TiNi/GaSb (110) metal-semiconductor junction by ML-r2SCAN meta-GGA -> interfacial energy 0.4 J/m^2
MoAl5/β-Ga2O3 (100) metal-semiconductor junction by ML-r2SCAN meta-GGA -> interfacial energy -3.1 J/m^2
Co/InAs (110) metal-semiconductor junction by ML-r2SCAN meta-GGA -> interfacial energy 1.7 J/m^2
TiSb/ZnO (10-10) metal-semiconductor junction by ML-r2SCAN meta-GGA -> interfacial energy -1.7 J/m^2
AuIn2 on InGaP2(110) by ML-r2SCAN meta-GGA -> interfacial energy 0.7 J/m^2
YPd3/Si (110) metal-semiconductor junction by ML-r2SCAN meta-GGA -> interfacial energy -0.1 J/m^2
RuAl on Si(001), with segregated Pt by ML-r2SCAN meta-GGA -> interfacial energy 0.0 J/m^2
La2Ni3/InAlAs2 (001) metal-semiconductor junction by ML-r2SCAN meta-GGA -> interfacial energy -1.7 J/m^2
TiPt8/BeTe (110) metal-semiconductor junction by ML-r2SCAN meta-GGA -> interfacial energy 0.5 J/m^2
LaRh2/AlSb (110) metal-semiconductor junction by ML-r2SCAN meta-GGA -> interfacial energy -0.2 J/m^2
CuAl on AlP(001) by ML-r2SCAN meta-GGA -> interfacial energy 1.2 J/m^2
Nb2AlC/InAlAs2 (001) metal-semiconductor junction by ML-r2SCAN meta-GGA -> interfacial energy 0.6 J/m^2
Ni2Ga3/6H-SiC (000-1) metal-semiconductor junction by ML-r2SCAN meta-GGA -> interfacial energy 1.9 J/m^2
Sc5Si3/Si (001) metal-semiconductor junction, with Sn segregated at the interface by ML-r2SCAN meta-GGA -> interfacial energy 0.8 J/m^2
YAg/AlN (10-10) metal-semiconductor junction by ML-r2SCAN meta-GGA -> interfacial energy 1.0 J/m^2
MoRh3/AlGaN2 (0001) metal-semiconductor junction by ML-r2SCAN meta-GGA -> interfacial energy 1.5 J/m^2